Surrogate-model predictions for possibly hypothetical materials (not calculations)

ML-r2SCAN+rVV10 gives the (0001) surface of Cr2AsTe6 in P-31m an E_vac − EF of 5.3 eV.
ML-r2SCAN+rVV10 gives a (010)-oriented surface of KMoSbO₆ in Ima2 a surface energy of 1.0 J m-2.
ML-DFT (r2SCAN) gives a film of TaSn on a-HfO₂ (remark: a learned potential made the glass; this method failed a lab check) an effective gate work function φm,eff of 4.4 eV.
ML-r2SCAN with HSE06 band edges predicts that Cu on Y's site in Y3Cu3Sb4 in I-43d (remark: further charges may be stable) has an acceptor ionization energy (-/0) of 0.0 eV.
ML-r2SCAN+rVV10 gives CaAl₂Ge₂O₈ in P1̄ a formation energy per atom of -2.7 eV/atom.
ML-DFT (r2SCAN) predicts that the (010) surface of Tb3Al15Zn7Co7 in C2/m has a surface energy of 1.6 J m-2.
ML-DFT (r2SCAN) predicts that a (0001)-oriented surface of Sc₄N₃ in R3̄m has a surface energy of 1.6 J m-2.
ML-DFT (r2SCAN) predicts that Mg₃Be₁₀N₈ in P3̄m1 (temperature: 300) has a mean κ_lat at room temperature with no phonon–isotope scattering (r2SCAN phonon BTE) of 21 W/mK.
ML-r2SCAN+rVV10 with HSE06 band edges gives 1L-antimonene supported on TaC(100) (remark: this method failed a lab check) a Schottky barrier height for electrons of 0.5 eV.
ML-DFT (r2SCAN) predicts that Ba2ZnAu2 in C2/m has a predicted bandgap of 0.0 eV.
an ML model of a dielectric-dependent hybrid + SOC predicts that the AgSbO₃/NaNb₀.₇₅Ta₀.₂₅O₃ heterojunction (substrate: SrTiO₃(001)) (remark: this method failed a lab check) has a conduction band offset Ec(second layer) − Ec(first layer) of 1.9 eV.
ML-DFT (r2SCAN) predicts that neutral Va(Nb) in Cd₂Nb₂O₇ in P2₁ (Nb-rich) has an E_f of 14.0 eV.
ML-PBEsol + SOC predicts that Sr₂TaPd₁₇ in P4₁ has an electron-phonon resistivity at 300 K of 42 μΩ·cm.
ML-r2SCAN+rVV10 gives P63mc GaN(11-20) on R-3m Bi(0001) (remark: this method failed a lab check) a work per unit area to separate the interface into two free surfaces of 0.6 J m-2.
ML-DFT (r2SCAN) gives La2RuZnN in P4/mmm a modulus of elasticity in shear of 40 GPa.
ML-hybrid DFT (HSE06) predicts that Pt2O3 in Cmmm has a predicted bandgap of 0.1 eV.
ML-r2SCAN+rVV10 predicts that a film of cubic CoSi₂(111) on SiC(110) [F4̄3m] (remark: this method failed a lab check) has a work per unit area to separate the interface into two free surfaces of 3.1 J m-2.
ML-DFT (r2SCAN) predicts that Ti₄Bi₂Sb in I4/mcm has a B0 of 76 GPa.
ML-DFT (r2SCAN) predicts that K3Ta3O6(BO3)2 in P-62m has a B0 of 157 GPa.
ML-DFT (r2SCAN) predicts that a film of Pt₃Tc on a-ZrO₂ (remark: a learned potential made the glass; this method failed a lab check) has an effective gate work function φm,eff of 4.8 eV.
ML-r2SCAN with HSE06 band edges predicts that Ti2N on ZnTe(110) (remark: this method failed a lab check) has a Schottky barrier height for electrons of 1.0 eV.
ML-r2SCAN with HSE06 band edges predicts that Ti2N on ZnO(000-1) (remark: this method failed a lab check) has a Schottky barrier height for electrons of 0.0 eV.
ML-DFT (LDA) gives LaPdMo₂ in Cmcm a predicted bandgap of 0.0 eV.
ML-hybrid DFT (HSE06) predicts that SrNbVO₆ in P1̄ has a predicted bandgap of 4.5 eV.